Estimates for ideal, clean interfaces

With estimated r2SCAN+rVV10, we obtain for P4132 Ta3Al2C(100) on Fd-3m Gd2Ti2O7(100) (remark: this method failed a lab check: work of separation) a work of separation per unit area of 2.23 J/m². With estimated r2SCAN+rVV10, we obtain for a ThGe(100) (Fm-3m)/MgBe2N2(0001) (P-3m1) junction (remark: this method failed a lab check: work of separation) a work of separation per unit area of 0.68 J/m².